Learned estimates of DFT results for known or invented materials:

When V2Cu3Tl3S8 in C2 is calculated with ML-HSE06, the estimated band gap E_g is 1.97 eV.
We ran ML-HSE06 on KBaBr3 in P21/m and found that its estimated band gap E_g is 5.36 eV.
When NdNiCl in P-3m1 is calculated with ML-HSE06 (remark: 4f levels left out), the estimated band gap E_g is 0.15 eV.
When PaVCsSe3 in P2_1/m is calculated with ML-HSE06, the estimated band gap E_g is 0.91 eV.